Surrogate-model predictions (not simulated directly).

| compound | symmetry | method | ρλ along the worst axis [×10⁻¹⁶ Ω m²] |
|---|---|---|---|
| La7Fe2Zn | P4/mbm | ML-r²SCAN | 35.4 |